Values estimated by a neural network for known or invented materials (not first-principles results)

1. BaSc2TiN4 (space group Cmcm): ML-r2SCAN meta-GGA estimated band gap 1.22 eV